Au4Pd8Zn12Mg9Y3 (P-3m1) by ML-DFT-r2SCAN → plasmonic quality −ε1/ε2 at 633 nm 1.6